# ML estimates for known or invented materials

titanium diselenide/monolayer platinum disulfide contact; ML-r²SCAN+rVV10; ideal work of separation (unrelaxed) 0.29 J m-2
Br dissolved in Cu at 800 K; ML-r2SCAN; ΔG_seg at grain boundaries -1.10 eV
Co₅Sc [F-43m]; ML-r2SCAN; bulk modulus B0 163 GPa
amorphous Si44Al40Ta16 oxynitride with 20% N; ML-r2SCAN (remark: a learned potential made the glass); formation energy -2.55 eV per atom
amorphous La47Bi34Mo19 oxide; ML-r²SCAN+rVV10 (remark: a learned potential made the glass); mass density (ρ) 6.81 g/cc
amorphous Al55Si34La11 oxide; ML-r²SCAN with HSE06's shift (remark: a learned potential made the glass; this method failed a lab check); predicted Tauc gap 6.56 eV
F₆KU₂ [I4/mmm]; ML-r²SCAN+U; intraband plasma frequency 1.29 eV
KPdRhSi₂ [I-4m2]; ML-r2SCAN; ΔEf -0.51 eV per atom